| Formula | Symmetry | System | Functional | E_vac − EF [eV] |
|---|---|---|---|---|
| AuLa4Pt2 | I41/amd | (1 0 0) surface | ML-r2SCAN | 2.82 |
| CdPtZr | Pnma | (0 0 1) surface | ML-r2SCAN | 3.95 |